Rough figures, taken from calculations and perturbed at random

## 4H-silicon carbide, complex of a P substitutional on C and a P substitutional on C
approximate HSE06 results
Eb (EF at the CBM, positive means attraction): -0.5 eV

## β-gallium oxide, complex of a Ti substitutional on Ga and a Be substitutional on Ga
approximate HSE06 results
Eb (neutral defects, positive means attraction): 2.79 eV